sodium iron double tungstate (NaFeW2O8) [#13] by ML-r²SCAN+U (remark: without LO-TO splitting) → maximum zone-center phonon frequency (no LO-TO splitting) 952 cm^-1
Mn4Fe8AlRu4 [#2] by ML-r2SCAN → modulus of rigidity 76 GPa
Al2Se5 [#12], Mn substituting for Al, at the chemical potential limit most favorable to the defect by ML-r²SCAN+rVV10 with HSE06 band edges (remark: further charges may be stable) → ΔHf (EF = E_VBM + Eg/2) 0.0 eV
K14Rb11In7As17 [#2] by ML-r²SCAN+rVV10 → me* 1.8 mₑ
V2O(AsO4) [I41/amd] by ML-PBEsol → electrical resistivity at 300 K 104 uOhm cm
ScTiNb5V5Co12 [I-4], (211) surface by ML-RPBE → RPBE ΔE_ads(*N) -2.1 eV
CaNbRhSn2 [#119] by ML-r2SCAN → formation energy -0.4 eV atom⁻¹
phosphorus (P) [#64], dilute limit of Te doping by ML-r²SCAN+rVV10 → solution energy relative to the elemental solute 1.1 eV
amorphous MgO-WO3-SnO2 (22 mol% WO3 and 14 mol% SnO2, balance MgO) by ML-r2SCAN (remark: a learned potential made the glass) → static relative permittivity 12
CeY2N3 [#164], (01-13)-oriented surface by ML-r2SCAN → work function 2.1 eV
DyAu3Al7 [#167], (0001)-oriented surface by ML-r2SCAN → work function 4.1 eV
MgV5O10 [#2] by ML-r2SCAN → predicted VBM–CBM gap 0.0 eV
P63/mmc Re(10-10) on R-3c RhF3(0001) by ML-r²SCAN+rVV10 with HSE06 band edges (remark: this method failed a lab check) → electron injection barrier 1.2 eV
SiGe(110)/NbRh interface by ML-r²SCAN with HSE06 band edges (remark: this method failed a lab check) → electron injection barrier 0.7 eV
Ba3Bi5 [Cmcm], (112) surface by ML-PBEsol → surface energy per unit area 0.4 J/m²
Sb3Pb on amorphous HfO2 by ML-r2SCAN (remark: a learned potential made the glass) → unrelaxed Wad 0.3 J/m²